However they are worded, all statements below give machine-learned estimates of the named method's results, not calculations or measurements. Some random noise has been added.

The table lists the ML-HSE06 binding energy (neutral pair relative to its separate neutral parts, positive if bound) for an extra Na atom between lattice sites directly beside C substituting for O in wurtzite ZnO as 1.9 eV.
The entry for the 1NN complex of one Hf atom in an interstitial position with the B_i defect in InP records the ML-HSE06 neutral complex binding energy as about 1.8 eV.
In ML-HSE06, the pair binding energy associated with the B-on-N substitution paired with Zr substituting for N at nearest-neighbour distance in orthorhombic Si2N2O (remark: all defects neutral) is 1.7 eV.
For the As vacancy and substitutional Ni on the Al site in adjacent positions in the zinc-blende AlAs lattice, the neutral-pair binding energy expected from ML-HSE06 is 1.4 eV.
In the case of the first-neighbour pair formed by an extra Mo atom between lattice sites and Br substituting for O in monoclinic HfO2, the pair binding energy (neutral charge states, negative if unbound) from ML-HSE06 is about -0.39 eV.
According to ML-HSE06, the complex binding energy (sum of the two neutral formation energies minus that of the neutral pair) for the 1NN complex of Fe at an interstitial site with a single Cr atom replacing Al in wurtzite AlN equals about 0.74 eV.
Density functional theory with ML-HSE06 puts the neutral-pair binding energy for the nearest-neighbour pair of one C atom in an interstitial position and Li on the Ce sublattice in fluorite CeO2 at 2.9 eV.
At the ML-HSE06 level, the neutral-pair binding energy (positive when the pair is more stable than its separate neutral parts) for Sc occupying one Hf site adjacent to substitutional Ga on the Hf site in Hf0.5Zr0.5O2 in hafnia's polar orthorhombic form, with Hf and Zr in alternate (001) planes is 0.3 eV.
The ML-HSE06 functional places the pair dissociation energy (energy needed to split the neutral pair into isolated neutral defects) for ZrSiO4 with P occupying one Si site sitting right next to the V_O defect at about 1.4 eV.
This section concerns an interstitial C atom with an interstitial F atom as its nearest neighbour in α-Al2O3, whose complex binding energy (sum of the two neutral formation energies minus that of the neutral pair) in ML-HSE06 is 3.1 eV.
Note that the ML-HSE06 neutral-pair binding energy (positive when the pair is more stable than its separate neutral parts) for Sb at a site normally held by C with P substituting for C as its nearest neighbour in 3C-SiC is 0.8 eV.
